# A fitted model's guesses for known or invented materials (not first-principles results)

Calculations on the (100) surface of Sr4Sn14Ge8Rh in P2 with ML-r²SCAN yield a WF of 4.00 eV.
With ML-RPBE, we obtain for the (110) face of Fe3CuSi4 in P4/mmm a H adsorption energy (RPBE) of -0.17 eV.
With ML-HSE, we obtain for amorphous Sb19Ge14Te52Se15 (remark: a learned potential made the glass) an estimated gap without tail states of 1.37 eV.
With ML-r²SCAN, we obtain for V4Mo10Ru5W5 in C2/m a shear modulus μ of 124 GPa.
With ML-r²SCAN+rVV10, we obtain for single-layer PtTe2 contacted by NbC(100) an unrelaxed W_sep of 0.88 J m-2.
Calculations on Si0.84Mg0.16OxNy glass (N/(N+O) = 0.07) with ML-r²SCAN (remark: a learned potential made the glass) yield a formation energy of -2.75 eV atom⁻¹.
Calculations on a-SiO2/a-HfO2 (oxide layer: 50% Ce + 50% Gd, 10.9×10¹⁴ cations/cm²) with ML-r²SCAN (remark: a learned potential made the glass; this method failed a lab check; the HfO2 is largely crystalline) yield a ΔVt of -0.475 V.
Calculations on YCo5(10-10) with a Cs2PbCl6(111) overlayer with ML-r²SCAN+rVV10 (remark: this method failed a lab check) yield an ideal work of separation (W_sep) of 2.49 J m-2.
Calculations on Ge36In18Se46 glass with ML-r²SCAN with HSE06's shift (remark: a learned potential made the glass; this method failed a lab check) yield an estimated optical band gap (Tauc) of 0.55 eV.
Calculations on the (101) surface of Mg2Zr7O16 in P43212 (from the bulk band edges) with ML-r²SCAN yield an ionisation energy of 7.09 eV.
Calculations on V3CrSb2Se7 in Cm with ML-r²SCAN+D4 yield a bulk modulus of 55 GPa.
Calculations on the (100) face of Zr2Rh6C in Fm-3m with ML-r²SCAN yield a WF of 4.26 eV.
Calculations on C6H8Mg3O10P2 in P21/c with ML-r²SCAN+rVV10 yield an effective mass of electrons of 8.1 mₑ.
With ML-r²SCAN+rVV10 with HSE06 band edges, we obtain for the KF(100)/AgAlSe2(101) heterojunction a valence band offset (KF relative to AgAlSe2) of -2.74 eV.
With ML-r²SCAN+rVV10 with HSE06 band edges, we obtain for interstitial H in Cu2Ga2Te3S in C2 (in the growth that favours it most) (remark: further charges may be stable) a defect formation energy at mid-gap of 1.83 eV.
Calculations on the (001) face of CdSe in Pbca with ML-r²SCAN+rVV10 yield an ionisation energy of 6.06 eV.